# Predictions of a model fitted to DFT for materials that may not exist (not simulated directly)

Compound & Space group & System & Theory & Remark & Result \\
\hline
hexagonal SrIrAl$_{9}$ & P6$_{3}$/mmc & - & ML-r²SCAN & - & predicted energy band gap 0.00 eV \\
melt-quenched amorphous Ge$_{6}$Sb$_{30}$Se$_{64}$ & - & - & ML-HSE06 & a learned potential made the glass & predicted gap without tail states 1.86 eV \\
melt-quenched amorphous Ga$_{25}$Te$_{29}$S$_{46}$ & - & - & ML-r²SCAN with HSE06's shift & a learned potential made the glass; this method failed a lab check & predicted band gap energy by the Tauc method 0.87 eV \\
melt-quenched amorphous 78SiO$_{2}$·15.2La$_{2}$O$_{3}$·3.7Al$_{2}$O$_{3}$·3Ta$_{2}$O$_{5}$ & - & - & ML-r²SCAN & a learned potential made the glass & predicted electronic gap counting tail states 4.40 eV \\
orthorhombic La$_{2}$TiO$_{5}$ & - & rhodium replacing titanium (Rh$_\text{Ti}$), in the growth that favours it most & ML-r²SCAN with HSE06 band edges & further charges may be stable & midgap formation energy 0.62 eV \\
Pnma NiGe(001) on P4/nmm WO3(001) & - & - & ML-r²SCAN+rVV10 with HSE06 band edges & this method failed a lab check & electron injection barrier -0.68 eV \\
P42/mmc PtS(101) on P-4m2 AlGaAs2(100) [zincblende (110)] & - & - & ML-r²SCAN+rVV10 with HSE06 band edges & - & valence band offset of PtS with respect to AlGaAs$_{2}$ -0.11 eV \\
Ca4TiGe3O12 & R3m & - & ML-HSE06 & - & predicted energy band gap 4.51 eV \\
junction between Al$_{0.25}$Ga$_{0.75}$As$_{0.5}$Sb$_{0.5}$ and Al$_{0.6875}$Ga$_{0.3125}$As$_{0.8125}$Sb$_{0.1875}$, (001) orientation, at the in-plane lattice constant of InP & - & - & ML-HSE06 + spin-orbit coupling & this method failed a lab check & conduction band offset of Al$_{0.6875}$Ga$_{0.3125}$As$_{0.8125}$Sb$_{0.1875}$ with respect to Al$_{0.25}$Ga$_{0.75}$As$_{0.5}$Sb$_{0.5}$ 0.09 eV \\
junction between PbSnO$_{3}$ and Ba$_{x}$Pb$_{1-x}$TiO$_{3}$ (x = 0.5), (001) orientation, at the in-plane lattice constant of BaSnO$_{3}$ & - & - & an ML model of a dielectric-dependent hybrid + spin-orbit coupling & this method failed a lab check & conduction band offset of Ba$_{0.5}$Pb$_{0.5}$TiO$_{3}$ with respect to PbSnO$_{3}$ -0.19 eV \\
monoclinic PdSe$_{2}$ (palladium diselenide) & P2$_{1}$/c & - & ML-r²SCAN+rVV10 & - & m$_{h}$* 0.80 m_e \\
hexagonal Ti$_{6}$CoIn$_{2}$ & P$\bar{6}$2m & - & ML-r²SCAN & - & predicted energy band gap 0.00 eV \\
rhombohedral Sr$_{7}$CaZn$_{4}$Fe$_{4}$O$_{24}$ & R3m & - & ML-r²SCAN+U & - & predicted energy band gap 0.00 eV \\
orthorhombic Ca$_{3}$Nb$_{2}$Ge$_{3}$ & Cmcm & - & ML-r²SCAN & - & B$_{0}$ 66 GPa \\
Ca$_{3}$VN$_{3}$ (001)/SnO (001) interface & - & - & ML-r²SCAN+rVV10 with HSE06 band edges & - & valence band offset of Ca$_{3}$VN$_{3}$ with respect to SnO -0.58 eV \\
NdOCl (001)/PdSe$_{2}$ (001) interface & - & - & ML-r²SCAN+rVV10 with HSE06 band edges & 4f levels left out & valence band offset of NdOCl with respect to PdSe$_{2}$ -2.76 eV \\